Approximate values from a learned model:

Within ML-r²SCAN+rVV10 with HSE06 band edges, Zr5Te4(110) (I4/m) deposited on Cu3VS4(110) (P-43m) (remark: this method failed a lab check) is found to have an electron injection barrier of 0.75 eV. Within ML-r²SCAN+rVV10 with HSE06 band edges, ZrTe3(001) (P21/m) deposited on PbTiO3(100) (Pm-3m) (remark: this method failed a lab check) is found to have an electron injection barrier of 1.81 eV. Au(111) (Fm-3m) deposited on TlBiTe2(0001) (R-3m) was studied in ML-r²SCAN+rVV10 with HSE06 band edges (remark: this method failed a lab check), where its electron injection barrier equals -0.18 eV. Within ML-r²SCAN+rVV10 with HSE06 band edges, P6/mmm YGa2(10-11) on C2/c Y2GeO5(10-1) (remark: this method failed a lab check) is found to have an electron injection barrier of 1.42 eV. Within ML-r²SCAN+rVV10 with HSE06 band edges, Ti3AlC2(0001) (P63/mmc) deposited on CrSBr(001) (Pmmn) (remark: this method failed a lab check) is found to have an electron injection barrier of 0.36 eV. AlB2(10-12) (P6/mmm) deposited on K2Te(111) (Fm-3m) was studied in ML-r²SCAN+rVV10 with HSE06 band edges (remark: this method failed a lab check), where its electron injection barrier equals 1.66 eV. Al(110) (Fm-3m) deposited on HgF2(110) (Fm-3m) was studied in ML-r²SCAN+rVV10 with HSE06 band edges (remark: this method failed a lab check), where its electron injection barrier equals -0.33 eV. V2AlC(0001) (P63/mmc) deposited on BaHfN2(001) (P4/nmm) was studied in ML-r²SCAN+rVV10 with HSE06 band edges (remark: this method failed a lab check), where its electron injection barrier equals 1.25 eV.